Estimates for ideal, clean interfaces

We ran ML-predicted r²SCAN+rVV10 on the PtSb(10-10)/PbS(111) interface (remark: this method failed a lab check: work of separation) and found that its work per unit area to separate the interface into two free surfaces is 0.42 J/m2. We ran ML-predicted r²SCAN+rVV10 on the AgScSe2(10-10)/Nd2O2Se(0001) interface and found that its work per unit area to separate the interface into two free surfaces is 1.25 J/m2. When Fd-3m LiGa(111) on Pm-3m HfRu(100) is calculated with ML-predicted r²SCAN+rVV10, the work per unit area to separate the interface into two free surfaces is 3.06 J/m2. We ran ML-predicted r²SCAN+rVV10 on the ThN(100)/GdGaO3(001) interface (remark: this method failed a lab check: work of separation) and found that its work per unit area to separate the interface into two free surfaces is 2.09 J/m2.